Learned estimates of DFT results for real and hypothetical materials (not first-principles results):

[ML-r2SCAN+U] Mo3Ni2Li2O12 (C2/c): lowest energy among non-FM spin configurations, referenced to FM = -2 meV per magnetic atom
[ML-r2SCAN meta-GGA] Ni2Na2F7 (P-1): energy separation to the next conduction band of the same spin = 1.18 eV
[ML-r2SCAN meta-GGA] Fe5Ni2GeB2 (P4/mbm): smallest intraband plasma frequency = 2.87 eV
[ML-r2SCAN+rVV10] Bi2SnNiS6 (C2): energy separation to the next conduction band of the same spin = 0.21 eV
[ML-r2SCAN meta-GGA] Ga2Sn3Au4 (R-3m): reflectivity (650 nm) = 76.5 %
[ML-r2SCAN meta-GGA] ScC2 (I4/mmm), neutral C vacancy, C-rich: energy of formation with atoms fixed at their unrelaxed positions = 1.14 eV
[ML-r2SCAN meta-GGA] Mo2AmLiO8 (C2/m), for T = 300 K: τ_median of heat-conducting phonons = 3.95 ps
[ML-r2SCAN+rVV10] Hg2Ga4In2CdTe12 (Pnma): electron effective mass m_e* along the c direction = 0.32 m₀